ML-r2SCAN with HSE06's shift predicts that a-Si₂₃B₇.₄Al₆.₇O₅₄.₈N₈.₂ (remark: a learned potential made the glass; this method failed a lab check) has an estimated Tauc gap of 6.2 eV.
ML-r2SCAN with HSE06's shift predicts that amorphous Mo56Al38La6 oxide (remark: a learned potential made the glass; this method failed a lab check) has an estimated Tauc gap of 4.2 eV.
ML-r2SCAN with HSE06's shift predicts that amorphous Ge27Te44Se29 (remark: a learned potential made the glass; this method failed a lab check) has an estimated Tauc gap of 0.9 eV.
ML-r2SCAN with HSE06's shift gives amorphous Al46Ni39Ta15 oxide (remark: a learned potential made the glass; this method failed a lab check) an estimated Tauc gap of 4.7 eV.
ML-r2SCAN with HSE06's shift gives amorphous germanium-antimony-selenium (13 at.% Ge, 8 at.% Sb and 79 at.% Se) (remark: a learned potential made the glass; this method failed a lab check) an estimated Tauc gap of 1.6 eV.
ML-r2SCAN with HSE06's shift predicts that amorphous Hf56Al25Nb12Si7 oxide (remark: a learned potential made the glass; this method failed a lab check) has an estimated Tauc gap of 4.5 eV.
ML-r2SCAN with HSE06's shift gives a-P₁₈.₂Te₁₂.₁O₆₉.₇ (remark: a learned potential made the glass; this method failed a lab check) an estimated Tauc gap of 3.9 eV.
ML-r2SCAN with HSE06's shift predicts that amorphous Si80Sr13P7 oxide (remark: a learned potential made the glass; this method failed a lab check) has an estimated Tauc gap of 7.0 eV.